| compound | space group | system | theory | remark | result |
|---|---|---|---|---|---|
| CuGaTeS | Cc | Si on Ga's site | ML-r2SCAN with HSE06 band edges | further charges may be stable | transition level above valence band (0/-1) 1.50 eV |
| AlxGa1−xSb (x = 0.0625)/GaAs1−xSbx (x = 0.125), coherently strained to (001)-oriented GaSb | - | - | ML-HSE06 with spin–orbit coupling | this method failed a lab check | electron barrier from the first layer into the second -0.74 eV |
| Ni3La on amorphous ZrO2 | - | - | ML-DFT-r2SCAN | a learned potential made the glass; this method failed a lab check | effective work function 3.65 eV |
| Co2HfSnO6 | Pba2 | - | ML-r2SCAN+U | - | bulk modulus 182 GPa |
| InxGa1−xSb (x = 0.3125)/ZnxMg1−xTe (x = 0.5625), coherently strained to (001)-oriented Zn0.125Cd0.875Se | - | - | ML-HSE06 with spin–orbit coupling | this method failed a lab check | electron barrier from the first layer into the second 0.74 eV |
| PbRuCrO4 (lead ruthenium chromium oxide) | Imma, orthorhombic | (1 1 0) face, from the bulk band edges | ML-r2SCAN+U | - | ionization potential 4.09 eV |
| MgYSe2 (magnesium yttrium selenide) | R-3m, rhombohedral | (11-20) face | ML-RPBE | - | work function 2.79 eV |
| YTaO4 | C2/c | - | ML-DFT-HSE06 | - | predicted band gap 5.76 eV |
| zircon-type HfSiO4(101)/rhombohedral GaBO3(10-11) interface | - | - | ML-r2SCAN+rVV10 with HSE06 band edges | - | valence offset (film less substrate) 0.71 eV |
| (1 0 1)-oriented Ti2TaCN2 surface | I4/mmm, tetragonal | - | ML-DFT-r2SCAN | - | work function 3.17 eV |
| LiBa3PtO6 (lithium barium platinum oxide) | R-3c, rhombohedral | - | ML-DFT-HSE06 | - | predicted band gap 0.04 eV |
| Ba9In4N (barium indium nitride) | I4/m, tetragonal | - | ML-DFT-r2SCAN | - | predicted band gap 0.00 eV |
| Fr3Sr2Zn2H2Cl9 | P1, triclinic | - | ML-r2SCAN+rVV10 | - | predicted band gap 4.77 eV |
| Ti59Fe11P30 amorphous alloy | - | - | ML-DFT-r2SCAN | a learned potential made the glass | density 4.91 g/cm³ |
| tetragonal CoSn2(101) on cubic ZnAl2O4(100), fit 4 | - | - | ML-r2SCAN+rVV10 with HSE06 band edges | this method failed a lab check | electron barrier 2.40 eV |
| Cd2OSe | Pnma, orthorhombic | - | ML-DFT-r2SCAN | without LO-TO splitting | top optical phonon 475 cm⁻¹ |